The numbers that follow are not calculations or measurements: all are machine-learned estimates of what the specified method would give. Some random noise has been added.

For reference, the surrogate HSE06 attachment energy (one extra neutral interstitial joining a neutral cluster, positive if bound) for Si containing an interstitial Na atom attached to a single P2V defect is 2.20 eV.
Estimated relaxed work of separation (cost per unit area of detaching the film, with the impurity on the more favourable face) for In(101) in contact with sinoite-type Si2N2O(010) across an interface containing an amount of Cl equivalent to 2/3 ML (remark: this method failed its lab check) (surrogate r2SCAN+rVV10): about 1.1 J/m2.
Our surrogate HSE06 estimate of the pair binding strength (energy by which the neutral pair lies below its separate neutral constituents) for substitutional W on the Ce site paired with the Cr-on-Ce substitution at nearest-neighbour distance in fluorite CeO2 is 1.10 eV.
For the neutral binding energy (referenced to the two isolated neutral defects, positive if pairing is favoured) for the first-neighbour pair formed by a single S interstitial and Se occupying one As site in zinc-blende GaAs, the surrogate HSE06 value is 1.0 eV.
Method: surrogate r2SCAN+rVV10; property: work of separation (relaxed separated slabs minus the joined interface, per unit area, with the impurity on its preferred side); structure: C-ended ζ-Fe2N-type W2C(110) coated with Sb(0001), with Cr at an areal density of 4.2 nm^-2 at the boundary (remark: this method has passed no lab check, and failed one on pairs that react); value: 1.54 J/m2.
The surrogate HSE06 number for the cumulative binding energy of a vacancy whose nearest neighbours include two Ga and one N in Si (Fd-3m) (remark: all defects neutral) is 5.26 eV.
If surrogate r2SCAN is used for the Bi_Si substitutional defect at the boundary between Si(001) and a film of Sb (remark: an idealized interface), the resulting energy of segregation (dopant at the optimal interface site minus dopant in the semiconductor) is -0.9 eV.
The surrogate r2SCAN work of adhesion (energy per area to part the interface into relaxed surfaces, leaving the impurity where the energy is lower) for the TiN(001)/TiSi2(001) (C49 structure) stack with a sheet density of 1.2e15 Ti atoms per cm² between the layers (remark: not checked against measurements) is about 3.2 J/m2.
The surrogate HSE06 interstitial detachment energy (cost of moving the added interstitial far from the cluster, all species neutral) for an extra Zr atom between lattice sites attached to a cluster of one Ge substituted next to a vacancy in Si (Fd-3m) is 3.50 eV.
As for Au(111) on Nb-ended aluminium diboride-type NbB2(0001) with 3.0e14 B atoms per square centimetre between them (remark: not checked against measurements), the relaxed film-substrate work of separation with surrogate r2SCAN comes out at 3.5 J/m2.
In surrogate r2SCAN, the work of separation (relaxed separated slabs minus the joined interface, per unit area, with the impurity on its preferred side) associated with the TiN(001)/MgO(110) (rock salt structure) interface after the addition of 8.0 atoms of Cl per square nanometre (remark: not checked against measurements) is 0.55 J/m².
For a system consisting of a film of Ag(001) on VC(001) (rock salt structure) with 1.2e15 atoms/cm² of N at the interface (remark: this method has passed no lab check, and failed one on pairs that react), the surrogate r2SCAN+rVV10 relaxed separation work (lower of the values for leaving the impurity on the film or on the substrate) is 0.21 J/m2.
With the surrogate HSE06 functional, the overall cluster binding energy (all species neutral, positive when more stable than the fully separated parts) for the SeSb2V complex in Ge (Fd-3m) works out to about 5.2 eV.
In the case of C at an interstitial site and Co on the Ge sublattice side by side in SiGe, ordered as zinc blende (the real alloy is random), the pair binding energy (neutral charge states, negative if unbound) from surrogate HSE06 is 2.2 eV.
